Output of a DFT surrogate for materials that may not exist.

When Co1 Ga3 Ru2 (P4/mmm) is calculated with ML-r²SCAN, the phonon-limited resistivity at 300 K is 11 μΩ cm.
We ran ML-r²SCAN on Bi3 C2 La7 (Cmmm) (remark: without LO-TO splitting) and found that its top optical phonon is 399 cm-1.
When Cu3 Ta4 Zn9 (Pmm2) is calculated with ML-r²SCAN, the estimated band gap is 0.0 eV.
When Al1 Co1 Cu1 Hf1 (F-43m) is calculated with ML-r²SCAN+rVV10, the energy of formation is -0.4 eV/atom.
When Cr4 Ir1 V5 (P4/mmm) is calculated with ML-r²SCAN, the energy of formation is -0.1 eV/atom.
When the orthorhombic ScGe<sub>2</sub> (001)/orthorhombic RuSb<sub>2</sub> (110) interface is calculated with ML-r²SCAN+rVV10 (remark: this method failed a lab check), the work of separation is 1.4 J/m².
When the (1 0 1) Ag2 Ni1 surface (Pnnm) is calculated with ML-RPBE, the adsorption energy of C by RPBE is 2.8 eV.
We ran ML-r²SCAN with HSE06's shift on a-Li<sub>24.8</sub>B<sub>11.9</sub>Si<sub>11</sub>O<sub>52.3</sub> (remark: a learned potential made the glass; this method failed a lab check) and found that its estimated Tauc gap is 6.7 eV.
When the (1 0 0) ordered ZnTe<sub>0.8</sub>Se<sub>0.2</sub> surface (Imm2) is calculated with ML-r²SCAN+rVV10, the ionization energy is 5.5 eV.
When K2NaCaCl5 (Cmc21) is calculated with ML-r²SCAN+rVV10 (remark: without LO-TO splitting), the top optical phonon is 292 cm-1.
We ran ML-r²SCAN+rVV10 on Si3Se2S4 (Pm) and found that its estimated band gap is 2.7 eV.
We ran ML-r²SCAN+rVV10 on the cubic Rb<sub>2</sub>S (110)/double perovskite Ca<sub>3</sub>WO<sub>6</sub> (10-1) interface (remark: this method failed a lab check) and found that its work of separation is 0.8 J/m².
When F-43m BN(110) on Im-3m V(110) is calculated with ML-r²SCAN+rVV10 (remark: this method failed a lab check), the work of separation is 4.2 J/m².
When the (011) surface of Li2C2S5 (Cmcm) is calculated with ML-r²SCAN+rVV10, the surface energy is 0.2 J/m2.
We ran ML-r²SCAN on the (1 3 1) N6 Ti5 surface (C2/m) and found that its surface energy is 1.3 J/m2.
When amorphous gallium-germanium-tellurium-sulfur (15 at.% Ga, 55 at.% Ge, 10 at.% Te and 20 at.% S) is calculated with ML-r²SCAN+D3 (remark: a learned potential made the glass), the estimated gap without tail states is 1.4 eV.
We ran ML-r²SCAN on Ca1 P4 Sn2 Zn1 (I-4) and found that its static permittivity is 14.
When a neutral vacant nickel site (Va<sub>Ni</sub>) in Co1 Ni3 (Pm-3m) (μ_Ni at the Ni-rich limit) is calculated with ML-r²SCAN, the defect formation energy is 1.6 eV.
When B1 Cl1 Ge1 N2 (R-3m) is calculated with ML-r²SCAN+rVV10, the hole mass is 1.6 m_e.
We ran ML-r²SCAN on Te in Ni at 900 K and found that its free energy of segregation to grain boundaries is -0.9 eV.
When Rh4ZnAl3 (I4/mmm) is calculated with ML-r²SCAN, the bulk modulus is 213 GPa.
We ran ML-r²SCAN on tungsten-niobium-zirconium metallic glass (74 at.% W, 14 at.% Nb and 12 at.% Zr) (remark: a learned potential made the glass; the modulus is about 15% above a fully relaxed glass's) and found that its Young's modulus is 172 GPa.
When amorphous zirconium-antimony-selenium (7 at.% Zr, 30 at.% Sb and 63 at.% Se) is calculated with ML-r²SCAN+rVV10 (remark: a learned potential made the glass), the density is 5.1 g/cm³.
When the a-SiO<sub>2</sub>/indium oxide/a-HfO<sub>2</sub> heterostructure with an interlayer cation sheet density of 10.9×10¹⁴ cm⁻² is calculated with ML-r²SCAN (remark: a learned potential made the glass; this method failed a lab check; the HfO2 is largely crystalline), the threshold shift is -0.17 V.